Predictions of a model fitted to DFT.

Q: What does ML-r²SCAN+rVV10 give for the Im-3m Fe (110)/Pnma Cd2GeAs4 (001) interface (remark: this method failed a lab check)?
A: The interface separation energy is 2.21 J/m2.

Task: estimate the ML-r²SCAN result for Ba1 Fe4 P6 Se18 Te6 (P1) (remark: without LO-TO splitting).
Answer: maximum zone-center phonon frequency (no LO-TO splitting) 483 cm^-1

Q: What does ML-r²SCAN give for the (123) face of Mo1 Pd4 (I4/m)?
A: The E_vac − E_F is 4.80 eV.

Q: What does ML-r²SCAN+U give for C1 Fe1 K1 O4 (Cmmm)?
A: The formation energy is -1.72 eV per atom.

Task: estimate the ML-r²SCAN+rVV10 result for Im-3m Na(100) on Imma Zn2SnO4(010) [spinel (110)] (remark: this method failed a lab check).
Answer: interface separation energy 2.14 J/m2

Task: estimate the ML-HSE06 result for amorphous La69Si20Al11 oxide (remark: a learned potential made the glass).
Answer: predicted bandgap energy with band tails included 5.24 eV

Task: estimate the ML-r²SCAN+U and HSE06 result for F4 Ge1 Ni1 (Pmn21).
Answer: static relative permittivity 8.3

Task: estimate the ML-r²SCAN result for the (01-12) face of Ba3 O8 Ta2 (R-3m) (from the bulk band edges).
Answer: valence band maximum below the vacuum level 6.00 eV